Estimated by a model fitted to DFT

monoclinic HfO2 in P21/c, Ca on Hf's site next to interstitial K / ML-predicted HSE06 / Eb for neutral pair from neutral constituents (positive = bound) 4.6 eV
ZnO, complex formed by an O monovacancy and the F interstitial / ML-predicted HSE06 / Eb for V_O^{2+} + F_i^{1-} ⇌ (V_O–F_i)^{1+} (positive = bound) 1.97 eV